Estimated by a model fitted to DFT

According to surrogate HSE06, a substitutional Fe impurity at the Y site complexed with a Na interstitial in bixbyite yttrium sesquioxide (remark: shallow levels aren't counted) has a transition level above valence band (-1/-2) of 5.62 eV.